formula & space group & theory & interband ε2 (0.5 eV) \\
\hline
Ba₅Ca₅Mg₈ & P-42m & ML-DFT-r2SCAN & 83 \\